Estimates from a network trained on simulations

NbN/GaAs (001) metal-semiconductor junction by ML-r²SCAN -> interface energy 0.6 J/m²
TaSi2/CdSe (000-1) metal-semiconductor junction by ML-r²SCAN -> interface energy 1.5 J/m²
Hf5Si3/AlGaN2 (10-10) metal-semiconductor junction by ML-r²SCAN -> interface energy 0.7 J/m²
TaC/4H-SiC (0001) metal-semiconductor junction by ML-r²SCAN -> interface energy 1.8 J/m²
Ho/AlGaSb2 (110) metal-semiconductor junction by ML-r²SCAN -> interface energy -2.1 J/m²
Cr3Ga/GaN (000-1) metal-semiconductor junction by ML-r²SCAN -> interface energy 2.3 J/m²
Hf2Ni/Si (001) metal-semiconductor junction, with segregated N by ML-r²SCAN -> interface energy -0.5 J/m²
MgGa2/AlN (0001) metal-semiconductor junction by ML-r²SCAN -> interface energy 1.5 J/m²
Ni2In on Cd2SeTe(001) by ML-r²SCAN -> interface energy 0.3 J/m²
TaPd3/Ga2AsP (001) metal-semiconductor junction by ML-r²SCAN -> interface energy 0.7 J/m²
NbH2 on GaN(0001) by ML-r²SCAN -> interface energy -0.1 J/m²
ErPt3/ZnO (10-10) metal-semiconductor junction by ML-r²SCAN -> interface energy 0.0 J/m²